Machine-learning estimates, not calculations

- P4/nmm PrOCl(001) on Pnma PbCl2(100): ML-r2SCAN+rVV10 work of separation 0.33 J m-2
- P42/mnm ZnF2(101) on Fm-3m LiI(110): ML-r2SCAN+rVV10 work of separation 0.67 J m-2
- GdTaO4 (001)/Ge (110) junction: ML-r2SCAN+rVV10 work of separation 0.88 J m-2
- VTc (100)/monoclinic ZrO2 (11-1) junction: ML-r2SCAN+rVV10 (remark: this method failed a lab check: work of separation) work of separation 2.78 J m-2
- TiAl (101)/Ru7B3 (0001) junction: ML-r2SCAN+rVV10 work of separation 5.34 J m-2
- MgAu (100)/TiC (100) junction: ML-r2SCAN+rVV10 work of separation 1.88 J m-2
- PaAs2 (001)/InN (10-10) junction: ML-r2SCAN+rVV10 (remark: this method failed a lab check: work of separation) work of separation 1.77 J m-2
- BaPd (111)/Ni3Sn4 (100) junction: ML-r2SCAN+rVV10 work of separation 2.09 J m-2
- Ru (0001)/LaRu2 (110) junction: ML-r2SCAN+rVV10 work of separation 4.1 J m-2
- TiGa3 (112)/BaSb2O6 (10-12) junction: ML-r2SCAN+rVV10 (remark: this method failed a lab check: work of separation) work of separation 1.84 J m-2
- TmTl (110)/Y2BiO2 (103) junction: ML-r2SCAN+rVV10 work of separation 1.48 J m-2
- Ba3As2O8 (0001)/CeO2 (111) junction: ML-r2SCAN+rVV10 work of separation 0.43 J m-2
- Cu (111) on an YB2 (10−11) (aluminium diboride type) substrate: ML-r2SCAN+rVV10 (remark: this method has passed no lab check, and failed one on pairs that react) work of separation 2.78 J m-2
- cubic TaN (100)/CoPt (100) junction: ML-r2SCAN+rVV10 work of separation 3.17 J m-2
- Pb (111)/CoGe (001) junction: ML-r2SCAN+rVV10 work of separation 2.27 J m-2
- NdCd (111)/FePt (101) junction: ML-r2SCAN+rVV10 work of separation 3.23 J m-2
- Pmmn RuB2(100) on R-3m RbLuSe2(10-11): ML-r2SCAN+rVV10 (remark: this method failed a lab check: work of separation) work of separation 0.72 J m-2
- CoAl (100)/Ti2InN (0001) junction: ML-r2SCAN+rVV10 work of separation 5.7 J m-2
- Ni2B (110)/CaSe (100) junction: ML-r2SCAN+rVV10 (remark: this method failed a lab check: work of separation) work of separation 1.39 J m-2
- ThOSe (001)/SrTiO3 (100) junction: ML-r2SCAN+rVV10 work of separation 0.63 J m-2
- SrNbO3 (010)/Nb3Ge (100) junction: ML-r2SCAN+rVV10 work of separation 2.7 J m-2
- I4/mcm Ta2Si(101) on Pbam PbZrO3(100): ML-r2SCAN+rVV10 (remark: this method failed a lab check: work of separation) work of separation 1.42 J m-2
- P-3m1 SiTe2(01-11) on Fdd2 Ba3P4(010): ML-r2SCAN+rVV10 (remark: this method failed a lab check: work of separation) work of separation 0.75 J m-2
- F-43m GaAs(111)B on Pnma PbBr2(001): ML-r2SCAN+rVV10 work of separation 0.32 J m-2